Properties predicted by machine learning for real and hypothetical materials (not simulated directly)

[ML-r²SCAN+U and HSE06] YIn2CrO6 [R3]: piezoelectric coefficient d_33 maximized over crystal orientation = 6.5 pC/N